# Neural-network predictions (not simulated directly)

[ML-r2SCAN] Mn (I4̄3m, no. 217), dilute solid solution of strontium: solution energy relative to the elemental solute = 2.50 eV